Properties predicted by machine learning (not simulated directly).

ML-DFT (r2SCAN) gives La2P2PdRh (space group P-6m2) a cohesive energy of the solid of 5.4 eV/atom.

ML-r²SCAN+rVV10 and r²SCAN gives Cs2As3 (space group Fmmm) a highest infrared intensity among the vibrational modes of 63 km/mol.